Learned estimates of DFT results for materials that may not exist:

With ML-DFT-r2SCAN, we obtain for the a-SiO2/a-HfO2 interface with MoO_x interlayer (Mo dose 3.6×10¹⁴ cm⁻²) (remark: a learned potential made the glass; this method failed a lab check; the HfO2 is largely crystalline) a threshold voltage shift of -0.245 V.

Calculations on La2MgO4 (space group R3m) with ML-HSEsol yield a high-frequency dielectric constant of 3.86.

Calculations on W2FeMgO6 (space group C2/c) with ML-r2SCAN+U and HSE06 yield a static ε_r of 13.3.

With ML-DFT-r2SCAN, we obtain for Mg2TePb3Se3S (space group P21) an average lattice thermal conductivity κ_L at 300 K without isotope scattering (Boltzmann transport equation, r2SCAN) of 0.73 W/(m K).

With ML-HSE06+SOC, we obtain for the interface of InAs with Al0.75Ga0.25As0.0625Sb0.9375, coherently strained to (001)-oriented InP (remark: this method failed a lab check) a valence band offset ΔE_v (positive if lower in the second layer) of -0.38 eV.

With ML-DFT-r2SCAN, we obtain for amorphous Si58La30Y12 oxide (remark: a learned potential made the glass) a per-atom formation energy of -3.29 eV atom⁻¹.

With ML-DFT-r2SCAN, we obtain for amorphous tellurium lanthanum oxide (La/(Te+La) = 0.18) (remark: a learned potential made the glass) a per-atom formation energy of -1.79 eV atom⁻¹.

Calculations on PdSr6As5 (space group Pcca) with ML-r2SCAN+rVV10 yield an ω_p of 1.28 eV.